A fitted model's guesses for known or invented materials

ML-r2SCAN+rVV10 gives glassy Ge35Te45S20 (remark: a learned potential made the glass) a tensile modulus of 22.3 GPa.
ML-r2SCAN+rVV10 predicts that amorphous Zn81In11Te5Si3 oxide (remark: a learned potential made the glass) has a tensile modulus of 90 GPa.
ML-r2SCAN+rVV10 gives glassy Ta62N38 (2.551 g/cc) (remark: a learned potential made the glass) a tensile modulus of 281 GPa.
ML-r2SCAN+rVV10 gives amorphous Si45Zr37Au18 oxynitride with 18% N (remark: a learned potential made the glass) a tensile modulus of 100 GPa.
ML-r2SCAN+rVV10 predicts that glassy 58.1HfO2-16.3Y2O3-25.6ZrO2 (mol%) (remark: a learned potential made the glass) has a tensile modulus of 137 GPa.
ML-r2SCAN+rVV10 gives glassy Cu25Ge50Te25 (remark: a learned potential made the glass) a tensile modulus of 52.5 GPa.
ML-r2SCAN gives amorphous Fe74P20Nb6 (remark: a learned potential made the glass; the modulus is about 15% above a fully relaxed glass's) a tensile modulus of 149 GPa.
ML-r2SCAN+rVV10 predicts that glassy Ge10Se48W30S12 (remark: a learned potential made the glass) has a tensile modulus of 45.1 GPa.
ML-r2SCAN+rVV10 gives glassy 78.8TeO2-21.2Ta2O5 (mol%) (remark: a learned potential made the glass) a tensile modulus of 60 GPa.
ML-r2SCAN+rVV10 gives glassy Al0.68Si0.32O0.973N0.458 (remark: a learned potential made the glass) a tensile modulus of 169 GPa.
ML-r2SCAN predicts that glassy Co70Ca15Te15 (remark: a learned potential made the glass; the modulus is about 15% above a fully relaxed glass's) has a tensile modulus of 69 GPa.
ML-r2SCAN+rVV10 predicts that glassy 51La2O3-49In2O3 (mol%) (remark: a learned potential made the glass) has a tensile modulus of 85 GPa.